- ScLiV4O12 [#14]: ML-r2SCAN distance to the next valence band of its spin 0.00 eV
- Cs12CrGa3Cu18O21 [#15]: ML-r2SCAN+U distance to the next valence band of its spin 0.01 eV
- LiYCr2Ag2F12 [#164]: ML-r2SCAN+U distance to the next valence band of its spin 0.00 eV
- C20Cs16FeN6O10 [#2]: ML-r2SCAN+rVV10 distance to the next valence band of its spin 0.02 eV
- Ca2NiNb2O8 [#15]: ML-r2SCAN+U distance to the next valence band of its spin 0.02 eV
- KNaMnO2 [#12]: ML-r2SCAN+U distance to the next valence band of its spin 0.01 eV
- ZrVSi2Ge2O11 [#14]: ML-r2SCAN+U distance to the next valence band of its spin 0.00 eV
- Na2Co2AsS6 [C2/m]: ML-r2SCAN distance to the next valence band of its spin 0.19 eV
- GdWO4 [#14]: ML-r2SCAN+U distance to the next valence band of its spin 0.00 eV
- Ba2Sr2PrGdMn2H16 [#14]: ML-r2SCAN distance to the next valence band of its spin 0.01 eV
- K2CeScSe4 [#10]: ML-r2SCAN+rVV10 distance to the next valence band of its spin 1.72 eV
- C10H8Cl2MnRh2 [#50]: ML-r2SCAN+rVV10 distance to the next valence band of its spin 0.00 eV
- BaPbCr2O5 [#1]: ML-r2SCAN+U distance to the next valence band of its spin 0.16 eV
- CuCd5Cl12 [#12]: ML-r2SCAN+U+rVV10 distance to the next valence band of its spin 0.25 eV
- BaLi10NpFe7O21 [#15]: ML-r2SCAN+U distance to the next valence band of its spin 0.02 eV
- Ca3Cr2GeW3O18 [#14]: ML-r2SCAN distance to the next valence band of its spin 0.00 eV
- Mg3AgRu2O8 [C2/m]: ML-r2SCAN distance to the next valence band of its spin 0.16 eV
- Ca2Gd(BO3)2Cl [P21/m]: ML-r2SCAN distance to the next valence band of its spin 0.02 eV
- C14H14Cl2MnN4 [#4]: ML-r2SCAN+rVV10 distance to the next valence band of its spin 0.00 eV
- Y2Fe2Ag2HgBr14 [#12]: ML-r2SCAN+U+rVV10 distance to the next valence band of its spin 0.03 eV
- Ca6Co3GaO12 [#5]: ML-r2SCAN+U distance to the next valence band of its spin 0.02 eV
- Ce3CuMoS7 [#40]: ML-r2SCAN distance to the next valence band of its spin 0.00 eV
- NaLi3La2Ce2Se8 [#166]: ML-r2SCAN distance to the next valence band of its spin 0.98 eV
- TlFeO(CO3) [#189]: ML-r2SCAN+U+rVV10 distance to the next valence band of its spin 0.02 eV